# Predictions of a model fitted to DFT for known or invented materials (not simulated directly)

When Ti6Re5Ir4W5 [#198] is calculated with ML-r2SCAN meta-GGA, the reflectance at a wavelength of 450 nm is 59.0 %.